Q: What does ML-hybrid DFT (HSE06) give for LiMgV2BrF8 in P42nm?
A: The predicted energy band gap is 3.16 eV.